Estimates from a network trained on simulations for possibly hypothetical materials (not simulated directly).

Task: estimate the ML-optB88-vdW result for V2SeS2 [P21/m].
Answer: net magnetization 0.001 μB/atom

Q: What does ML-r²SCAN give for MoGeFeRu [P4/mmm]?
A: The net magnetization is 0.000 μB/atom.

Q: What does ML-r²SCAN give for Hf6BeB11 [P-62m]?
A: The net magnetization is 0.000 μB/atom.

Q: What does ML-HSE give for K6MgTl8 [Pa-3]?
A: The net magnetization is 0.000 μB/atom.

Q: What does ML-r²SCAN give for PdGaCu [P4/nmm]?
A: The net magnetization is 0.000 μB/atom.

Task: estimate the ML-optB86b-vdW result for H15O14 [Fmmm].
Answer: net magnetization 0.015 μB/atom

Task: estimate the ML-r²SCAN result for K11Sb3O13 [Pm].
Answer: net magnetization 0.000 μB/atom

Q: What does ML-r²SCAN give for CsCoIr2Sb3 [Imm2]?
A: The net magnetization is 0.000 μB/atom.

Task: estimate the ML-r²SCAN result for Li2InVS4 [P2/m].
Answer: net magnetization 0.001 μB/atom

Q: What does ML-HSE give for B2AsP [P-42c]?
A: The net magnetization is 0.000 μB/atom.

Task: estimate the ML-LDA result for Nd4CoIn [F-43m] (remark: 4f moments left out).
Answer: net magnetization 0.000 μB/atom

Q: What does ML-r²SCAN give for Sc3Ba2Fe2 [P-3m1]?
A: The net magnetization is 0.002 μB/atom.